ML-r²SCAN+rVV10 gives a neutral F vacancy in InF5 in I4/m (F-rich) a formation energy of 1.9 eV.

ML-r2SCAN meta-GGA predicts that neutral V_{S} in Ag2Li2S5SnSr in R32 (S-rich) has a formation energy of 1.5 eV.